| Crystal | Space group | Theory | Mean linear thermal expansion at 300 K [ppm/K] |
|---|---|---|---|
| Ca₁₁Si₄O₁₈S | I4/mmm | ML-r²SCAN | 11.7 |